silver(I) oxide in Pn3̄m, strontium on the silver site (Sr_Ag) by ML-r²SCAN with HSE06 band edges (remark: further charges may be stable) → transition level ε(+1/0) measured from the VBM 1.0 eV
C₂Cu₆BaN₄O₅ in P2₁/c by ML-HSE06 hybrid DFT → predicted energy band gap 2.7 eV